Machine-learning estimates, not calculations

At the ML-r²SCAN level, vacancy-mediated W diffusion on the Si sublattice in C54 titanium disilicide shows a migration barrier of 2.14 eV.
At the surrogate r²SCAN level, Ti migration by the vacancy mechanism in NiSi2 (Fm-3m) (fluorite-type, on Si's site, paired with a vacancy of Si) shows a migration barrier of 1.89 eV.